Surrogate-model predictions

compound; functional; remark; work of separation [J/m²]
Mo₂N (101)–Mg (0001) interface; ML-predicted r²SCAN+rVV10; this method has passed no lab check, and failed one on pairs that react; 2.52
cubic TiRu (100)/TiSi₂ (021) (Cmcm) interface; ML-predicted r²SCAN+rVV10; -; 4.5
orthorhombic Cu₃Ge (100)/H-phase Ti₂AlN (0001) interface; ML-predicted r²SCAN+rVV10; -; 4.1
perovskite Ti₃AlN (100)/hexagonal Cd (101̄1) interface; ML-predicted r²SCAN+rVV10; -; 2.09
orthorhombic Nb₂B₃ (010)/monoclinic Pt₅Se₄ (001) interface; ML-predicted r²SCAN+rVV10; -; 3
Ga-terminated Ti₂GaC (0001)–Zr (0001) interface; ML-predicted r²SCAN+rVV10; this method has passed no lab check, and failed one on pairs that react; 3.68
1T-PtTe₂ (0001)/trigonal Sm₂O₂S (0001) interface; ML-predicted r²SCAN+rVV10; this method failed a lab check: work of separation; 0.55
P41212 Ti5Si4(001) on Fm-3m Rh(110); ML-predicted r²SCAN+rVV10; -; 5.31